{"formula": "TaEu2CeO6", "sg": "Pmn21", "xc": "ML-r2SCAN+U and PBEsol+U", "high-frequency dielectric constant ε_∞": 6.05}
{"formula": "InMgBiO4", "sg": "Imma", "xc": "ML-r²SCAN", "electron effective mass m* [mₑ]": 0.53}
{"formula": "Al0.625Ga0.375N/In0.125Al0.875N (substrate: In0.125Al0.875N(10−10))", "xc": "ML-HSE06 + SOC", "remark": "this method failed a lab check", "conduction band offset (In0.125Al0.875N relative to Al0.625Ga0.375N) [eV]": -0.19}
{"formula": "melt-quenched amorphous Al29As10Sb20Te41", "xc": "ML-r2SCAN+rVV10", "remark": "a learned potential made the glass", "Young's modulus of elasticity [GPa]": 32.8}
{"formula": "In0.5Al0.1875Ga0.3125As/Zn0.1875Mg0.8125Se (substrate: InAs0.25P0.75(001))", "xc": "ML-HSE06 + SOC", "remark": "this method failed a lab check", "conduction band offset (Zn0.1875Mg0.8125Se relative to In0.5Al0.1875Ga0.3125As) [eV]": 0.76}
{"formula": "GeAs4Te7", "sg": "P-3m1", "case": "(0001) surface, from the bulk band edges", "xc": "ML-HSE", "ionization potential (IP) [eV]": 4.72}
{"formula": "Th4CsO7N", "sg": "C2/c", "xc": "ML-r²SCAN", "predicted band gap [eV]": 3.21}
{"formula": "SmLiS2", "sg": "R-3m", "case": "(0001) face, from the bulk band edges", "xc": "ML-r2SCAN+rVV10", "remark": "4f levels left out", "ionization potential (IP) [eV]": 5.01}